compound, space group, system, theory, remark, result
Ac4Cd3In5, P3m1, -, ML-r²SCAN, -, Drude plasma frequency 1.83 eV
MgInGeAs3(20-1) surface, #8, -, ML-r2SCAN+rVV10, -, surface energy σ 0.78 J/m^2
PrNbO4(22-1) on top of MoSe2(0001), -, -, ML-r2SCAN+rVV10 with HSE06 band edges, 4f levels left out, barrier height for holes going from PrNbO4 to MoSe2 -2.35 eV
Nb3Cu2Bi2, P4/mmm, -, ML-r²SCAN, -, formation energy per atom 0.01 eV/atom
Ca6ThO8, #2, -, ML-HSE06, -, optical permittivity ε_opt 3.37
CdAlI4, P-1, -, ML-r2SCAN+rVV10, -, electron effective mass m* 0.81 m_0
MoPd5Cu4, #123, -, ML-r²SCAN, -, bulk resistivity at room temperature 7.3 micro-ohm cm
Re(0001) on C(111) (diamond structure), -, -, ML-r2SCAN+rVV10 with HSE06 band edges, -, Schottky barrier height for electrons 4.06 eV
GaN(10-10) covered by Ta2Si, -, -, ML-r2SCAN with HSE06 band edges, this method failed a lab check, Schottky barrier height for electrons 0.73 eV
"amorphous SiB:H (60 at.% Si, 13 at.% B and 27 at.% H, 1.981 g/cc)", -, -, ML-r2SCAN+rVV10, a learned potential made the glass, Young's modulus E 78 GPa
Pt8Bi3Cr5O24, Pm-3m, -, ML-G0W0 with spin-orbit coupling, -, predicted band gap 0.94 eV
amorphous Cu49Si26Ti19Au6 oxide, -, -, ML-r2SCAN+rVV10, a learned potential made the glass, energy of formation ΔEf -2.24 eV/atom
"interface of GaAs with In0.0625Al0.875Ga0.0625P, coherently strained to (001)-oriented GaP", -, -, ML-HSE06 with spin–orbit coupling, this method failed a lab check, barrier height for holes going from GaAs to In0.0625Al0.875Ga0.0625P 1.20 eV
CuFeAlO4, P4122, "Al and Fe on each other's sites, charge: 0", ML-r2SCAN+U, -, site-exchange energy for two neighboring atoms -0.08 eV
BaAg8In4, #139, -, ML-r²SCAN, -, Drude plasma frequency 4.90 eV
Ti6AlP2, #189, -, ML-r²SCAN, -, predicted band gap 0.00 eV
ScSbO4, P21/c, (001) surface, ML-r²SCAN, -, surface energy σ 1.45 J/m^2
SnGeO4, #109, substitutional N on the O site, ML-r2SCAN with HSE06 band edges, further charges may be stable, (1+/0) CTL above the VBM 0.21 eV
GdYIn18B4N24, #166, -, ML-HSE06, -, predicted band gap 1.36 eV
Gd3NbO7(111) on top of RhGaS2(101) (I-42d), -, -, ML-r2SCAN+rVV10 with HSE06 band edges, 4f levels left out, barrier height for holes going from Gd3NbO7 to RhGaS2 -2.30 eV
Ba5SrO6, C2/m, interstitial Au, "an ML model of the study of a defect (r2SCAN, against HSE06's band edges, with one trapped carrier's self-interaction removed)", further charges may be stable, ΔEf of the defect at midgap under optimal growth conditions for its formation 3.19 eV
amorphous SnGe9, -, -, ML-r²SCAN, a learned potential made the glass, DC dielectric constant 25.8
LaYSnIn, #216, -, ML-r²SCAN, -, bulk modulus B0 58 GPa
Sn2O(SO4), #114, "substitutional Cr on the Sn site, defect formation energy minimized over growth conditions", ML-r2SCAN with HSE06 band edges, further charges may be stable, defect formation energy with EF halfway between the VBM and CBM 1.95 eV